| compound | theory | remark | threshold shift [V] |
|---|---|---|---|
| amorphous SiO2/HfO2 with an oxide layer of 75% Lu and 25% Te | ML-DFT (r2SCAN) | a learned potential made the glass; this method failed a lab check; the HfO2 is largely crystalline | -0.321 |
| NbO_x-inserted amorphous SiO₂/HfO₂ | ML-DFT (r2SCAN) | a learned potential made the glass; this method failed a lab check; the HfO2 is largely crystalline | -0.238 |
| amorphous SiO2/HfO2 with an oxide layer of 75% Ra and 25% Sm | ML-DFT (r2SCAN) | a learned potential made the glass; this method failed a lab check; the HfO2 is largely crystalline | -0.976 |
| a-SiO₂/a-HfO₂ interface with Ba–La oxide interlayer (cation ratio 50:50) | ML-DFT (r2SCAN) | a learned potential made the glass; this method failed a lab check; the HfO2 is largely crystalline | -1.063 |